Estimates, from a fitted model

For each compound: ML-estimated band gap [eV]; ML-estimated formation enthalpy [eV per atom]
Ge3NiP3 = 0.74 -0.25
Fe0.8Eu0.2I3O9 = 2.25 -0.65
SrHf0.53Ti0.47O3 = 3.50 -3.58
FO2PbTb = 3.55 -2.92
AlHoO9W2 = 3.95 -2.81
Al3CeS6 = 2.39 -1.66
ErLi3Te3 = 1.72 -1.29
Cs2K0.98Na0.02TbCl6 = 6.63 -2.50
Cs0.5Na1.5ReH9 = 5.18 -0.20
NiAs0.5P0.5S3 = 1.55 -0.39
Cr0.15Sb0.85TeI = 0.86 -0.24
Al0.41Ga0.59P (F-43m, No. 216) = 2.37 -0.64
HgIO = 2.08 -0.47
GaP0.38Sb0.62 = 1.16 -0.33
Ba2BiAsSe5 (Cmc21) = 1.28 -1.17
IS = 2.29 0.05
Tl0.92Li0.08SmS2 = 2.05 -1.67
K0.9Cs0.1SbP2Se6 = 2.13 -0.45
MoC3OS2Cl2.1Br4.9 = 1.83 -0.37
Ge2NaS6Sb = 2.31 -0.55
Cs2Ga2O6 = 4.18 -1.57
NdBiSSeO = 0.57 -1.80
GeOsS = 1.22 -0.36
Sb5.94Bi0.06Pb6O17 = 2.83 -1.40
Cd0.9Co0.1C3O6 = 3.94 -1.33
LiH2ClO3 = 6.34 -0.77
Zr3CuP2S10 = 1.86 -1.15
LaSe2Tl = 1.88 -1.58
CsO12S2Ta3 (P-3m1, No. 164) = 3.92 -2.39
Rb3Tb2Er0.04Dy0.96Te6 = 2.10 -1.57
Cr4Ni2O27P2Ta4 = 2.20 -2.38
Cd3Cs2S4 = 3.18 -1.04